According to ML-HSE06 hybrid DFT, SrBe<sub>2</sub>F<sub>6</sub> in C2 has an estimated electronic band gap of 9.82 eV. At the ML-r2SCAN meta-GGA level, RhPd<sub>2</sub>Al<sub>2</sub>Bi in P4/nmm shows a bulk elastic modulus of 92 GPa. According to ML-r2SCAN+rVV10, the La(111)/SiO<sub>2</sub>(111) (α-cristobalite type) interface (remark: this method failed a lab check) has a work of separation of 1.65 J m⁻². At the ML-HSE06 hybrid DFT level, RbNaLiTlF<sub>6</sub> in P2<sub>1</sub>/c shows an ion-clamped dielectric constant of 2.15. At the ML-r2SCAN+rVV10 level, Ra3PtTe2 in Immm (at 300 K) shows a κ<sub>L</sub> (isotopically pure) of 2.35 W m-1 K-1. At the ML-r2SCAN+rVV10 level, amorphous 52SiO<sub>2</sub>·30ZrO<sub>2</sub>·18GeO<sub>2</sub> (remark: a learned potential made the glass) shows an E of 69 GPa. At the ML-HSE06 hybrid DFT level, C on Zn's site in Zn2CSiN4 in I-4 (remark: further charges may be stable) shows a trap level E<sub>t</sub> − E<sub>v</sub> (+/0) of 2.12 eV. At the ML-r2SCAN meta-GGA level, Ti<sub>2</sub>RuIr<sub>2</sub>GeSi in I2<sub>1</sub>2<sub>1</sub>2<sub>1</sub> shows a clamped-ion permittivity ε<sub>∞</sub> computed with the r2SCAN functional of 24.8.